Surrogate-model predictions

ML-estimated HSE06 predicts that a complex of an extra, interstitial Cu atom and a Li atom at an interstitial site in wurtzite GaN (remark: shallow levels aren't counted) has a +3/+2 ionization level above the VBM of 0.06 eV. surrogate HSE06 predicts that the C_N-Cr_i complex in orthorhombic Si2N2O (remark: shallow levels aren't counted) has a +1/0 thermodynamic level (from VBM) of 2.6 eV. estimated HSE06 gives Te on the N sublattice next to substitutional Mg on the Si site in β-Si3N4 (remark: shallow levels aren't counted) a transition level for +2/+1 relative to the VBM of 0.99 eV. ML-predicted HSE06 predicts that Si on Ga's site next to interstitial Ni in zinc-blende GaP in F-43m (remark: shallow levels aren't counted) has a ε(+2/+1) referenced to the valence band edge of 0.04 eV. ML-estimated HSE06 gives a single Si atom replacing Al and Te on the O sublattice on neighbouring sites in α-Al2O3 (remark: shallow levels aren't counted) a -1/-2 level relative to the VBM of 7.68 eV. ML-estimated HSE06 gives the nearest-neighbour configuration of a single B atom replacing N and Li substituting for B in bulk hexagonal BN (remark: shallow levels aren't counted) a position of the -2/-3 level above the VBM of 5.26 eV. ML-estimated HSE06 gives Fe at a site normally held by Ga and an extra Cr atom between lattice sites side by side in In0.5Ga0.5As, with In and Ga in alternate (001) planes (the real alloy is mostly random) (remark: shallow levels aren't counted) a ε(+1/0) referenced to the valence band edge of 0.39 eV. ML-HSE gives a pair made of a substitutional molybdenum impurity at the indium site and vanadium in an interstitial position in bixbyite diindium trioxide in Ia$\bar{3}$ (remark: shallow levels aren't counted) a transition level ε(3+/2+) measured from the VBM of 1.71 eV. surrogate HSE06 gives Si on the Hf site next to a Ni_i interstitial in monoclinic HfO2 (remark: shallow levels aren't counted) a thermodynamic charge transition level (-1/-2) from the valence band of 4.91 eV. estimated HSE06 predicts that a single Be atom replacing Si adjacent to a single Si vacancy in alpha-quartz SiO2 in P3221 (remark: shallow levels aren't counted) has a transition level above valence band (-4/-6) of 6.27 eV. surrogate HSE06 gives the S_O-Ti_Zr complex in HfZrO4 in Pc (an ordered alloy) (remark: shallow levels aren't counted) a thermodynamic -1/-2 level above the valence band of 5.05 eV. surrogate HSE06 predicts that the C_O-Ga_O complex in A-La2O3 (remark: shallow levels aren't counted) has a ε(-1/-2) above the valence band maximum of 4.02 eV. ML-estimated HSE06 predicts that a complex of an O vacancy and a Fe atom at an interstitial site in monoclinic ZrO2 in P21/c (remark: shallow levels aren't counted) has a position of the +2/+1 level above the VBM of 3.58 eV. ML-estimated HSE06 predicts that the Br_S substitutional defect and the Zr_Zn substitutional defect on neighbouring sites in zinc-blende ZnS (remark: shallow levels aren't counted) has a location of ε(+3/+1) above the valence band edge of 1.61 eV. ML-estimated HSE06 gives Mg on Zn's site next to W on Zn's site in ZnTe in F-43m (remark: shallow levels aren't counted) a location of ε(+1/0) above the valence band edge of 0.9 eV. estimated HSE06 gives the Se_O-Ti_Hf complex in zircon-type HfSiO4 (remark: shallow levels aren't counted) a E(+1/0) − E_VBM of 1.59 eV. ML-estimated HSE06 gives the first-neighbour pair formed by the Sc_Si substitutional defect and Cl at a site normally held by C in 4H-SiC (remark: shallow levels aren't counted) a thermodynamic charge transition level (+2/+1) from the valence band of 2.3 eV. surrogate HSE06 predicts that selenium at a silicon site paired with a hydrogen interstitial in c-Si (remark: shallow levels aren't counted) has an energy of the +1/0 transition above the valence band top of 1.04 eV. surrogate HSE06 predicts that Si substituting for As adjacent to the Li_Ga substitutional defect in zinc-blende GaAs (remark: shallow levels aren't counted) has an energy of the 0/-1 transition above the valence band top of 0.15 eV. ML-predicted HSE06 predicts that a nearest-neighbor pair of a nitrogen atom at an interstitial site and an extra, interstitial chlorine atom in zinc-blende InP in F-43m (remark: shallow levels aren't counted) has a +2/+1 thermodynamic level (from VBM) of 0.24 eV. estimated HSE06 gives the Be_i-Ga_i pair in monoclinic Ga2O3 (remark: shallow levels aren't counted) a +5/+3 charge-state transition energy above the VBM of 2.87 eV. ML-estimated HSE06 gives a single O interstitial adjacent to the P_O substitutional defect in cubic Y2O3 (remark: shallow levels aren't counted) a +1/-1 charge-state transition energy above the VBM of 3.33 eV. ML-predicted HSE06 predicts that the Be_Ti-In_Ti pair in anatase TiO2 (remark: shallow levels aren't counted) has a transition level above valence band (+1/0) of 0.81 eV. surrogate HSE06 predicts that a W_Ga substitution next to an extra, interstitial K atom in crystalline InGaZnO4, with Ga and Zn ordered in rows (remark: shallow levels aren't counted) has a transition level above valence band (+2/+1) of 2.98 eV.